According to ML-r2SCAN+rVV10 with HSE06 band edges, Pm-3m NbRh3(100) on C2/c Bi2Se3O10(110) (remark: this method failed a lab check) has a Schottky barrier to the conduction band of 1.60 eV. At the ML-r2SCAN with hybrid band edges level, amorphous Ga0.7Zr0.3O1.65 on GaN (remark: a learned potential made the glass; this method failed a lab check) shows a ΔE_c (Ga0.7Zr0.3O1.65 minus GaN) of 0.91 eV. At the ML-r2SCAN+rVV10 level, amorphous Sn69In21Zn10 oxide (remark: a learned potential made the glass) shows a density ρ of 6.60 g/cc. At the ML-r2SCAN with HSE06 band edges level, a cobalt dopant on a gallium site in Cd2InGaO5 (Imma) (remark: further charges may be stable) shows a donor level (+1/0) above E_v of 1.04 eV.